Machine-learning estimates, not calculations

Compound	Theory	Remark	Result
Mg(0001)–TaSi2(11−21) (C40 type) interface	ML-r2SCAN+rVV10	this method has passed no lab check, and failed one on pairs that react	separation work 2.04 J m-2
rock-salt LiH(100) covered by hexagonal PtSb(10-11)	ML-r2SCAN+rVV10	this method failed a lab check: work of separation	ideal work of separation (W_sep) 1.26 J m-2
tetragonal SrS2(001) covered by cubic TiRu(100)	ML-r2SCAN+rVV10	this method failed a lab check: work of separation	ideal work of separation (W_sep) 3.24 J m-2
monoclinic Ga2Se3(010) covered by cubic CdSe(110)	ML-r2SCAN+rVV10	-	ideal work of separation (W_sep) 0.48 J m-2